| Formula | Space group | Case | Functional | Remark | Result |
|---|---|---|---|---|---|
| orthorhombic Pb₃Ru₃O₁₀ (010) surface | Imm2 | - | ML-r²SCAN | - | vacuum work function 5.15 eV |
| tetragonal MgRu₂O₆ | P4₂/mnm | - | ML-r²SCAN | - | K_0 203 GPa |
| trigonal Cd₅S₄Se | P3m1 | - | ML-r²SCAN | - | r2SCAN high-frequency relative permittivity 5.59 |
| glassy Ga₆As₄₃Se₅₁ | - | - | ML-r2SCAN+rVV10 | a learned potential made the glass | Young's modulus (Y) 18.5 GPa |
| MgAl2GaAg6 | P21/c | - | ML-r²SCAN | - | K_0 92 GPa |
| triclinic tribarium tungstate | P1̄ | - | an ML model of a calculation of effective masses (r2SCAN on HSE06's structure, without spin-orbit coupling) | - | average hole effective mass 5.5 m0 |
| glassy 27.4Al₂O₃·53.5MgO·19.1SiO₂ | - | - | ML-r²SCAN | a learned potential made the glass | formation energy per atom -3.00 eV/atom |
| I41/amd Sn(100) on P63/mmc BaAgP(10-12) | - | - | ML-r2SCAN+rVV10 | this method failed a lab check | work of separation 1.07 J m⁻² |
| amorphous Al₂O₃/Y₃Au interface | - | - | ML-r²SCAN | a learned potential made the glass | unrelaxed W_sep 3.66 J m⁻² |
| ZrSiSe/1L-BiOCl | - | - | ML-r2SCAN+rVV10 | - | unrelaxed work of adhesion 0.22 J m⁻² |
| In in the Pt matrix (T = 800 K) | - | - | ML-r²SCAN | - | grain boundary segregation free energy -0.16 eV |
| trigonal SrCa₂Se₃ | P3̄m1 | Cl_Se defect | ML-r2SCAN+rVV10 with HSE06 band edges | further charges may be stable | charge-state transition level (1+/0) referenced to the VBM 2.94 eV |